Output of a DFT surrogate.

Calculations on tetragonal strontium platinum copper arsenide SrPtCuAs2 (P4/nmm, #129) with ML-HSE06 yield an estimated E_gap of 0.00 eV. With ML-r2SCAN, we obtain for the tetragonal Mn-Ni-Rh compound Mn5NiRh4 (212) surface (P4/mmm, #123) a vacuum work function of 4.21 eV.